Estimates for ideal, clean interfaces

Compound, Functional, Work of separation [J/m²]
orthorhombic AlTaO₄ (010)/orthorhombic SrSi₆N₈ (100), surrogate r2SCAN+rVV10, 3.1